Values estimated by a neural network for materials that may not exist.

Compound, Symmetry, Method, Elastic stiffness C13 [GPa]
tetragonal Ir3Sn2AgZn4Pr, #139, ML-r2SCAN meta-GGA, 97
trigonal Pt12Sn12Zr6Mg2Ca, #156, ML-r2SCAN meta-GGA, 87